- Ac2Ge2O7 (space group P31c): ML-r2SCAN electron effective mass 0.43 m_e
- Ba1 Mn1 Np1 O5 (space group C2/c, #15): ML-r2SCAN electron effective mass 3.2 m_e